# Approximate values from a learned model for real and hypothetical materials

crystal; space group; case; theory; remark; result
PtSi3As2; P1; O on As's site; ML-HSE; further charges may be stable; (+1/0) thermodynamic transition level above the valence band edge 0.43 eV
SrCaMgAsSb; Cmc21; -; ML-HSE; -; electronic part of the relative permittivity (εel) 8.3
Y3O3Se; R-3; -; ML-r²SCAN; without LO-TO splitting; ω_max(Γ) 496 1/cm
TaMoN(001)/tetragonal ZrO2(101), coincidence cell 2; -; -; ML-r²SCAN+rVV10 with HSE06 band edges; this method failed a lab check; n-SBH 1.11 eV
AuCu3/6H-SiC(000-1) interface; -; -; ML-r²SCAN with HSE06 band edges; this method failed a lab check; n-SBH 1.15 eV
Ta3Ni4; I4/mmm; Ni–Ta antisite pair, charge: 0; ML-r²SCAN; -; ΔE for site exchange of a nearby atom pair 1.98 eV
GeS2; Pbca; (010) surface, from the bulk band edges; ML-HSE; -; VBM depth below vacuum 6.99 eV
Ta5Si3(101)/cubic SiO2(110) stack; -; -; ML-r²SCAN+rVV10; this method failed a lab check; work of separation 1.99 J m-2